Machine-learning estimates, not calculations

When Cu on Hf's site next to interstitial Fe in monoclinic HfO2 is calculated with ML-predicted HSE06, the fixed-charge binding energy (q = +2) is 2.26 eV.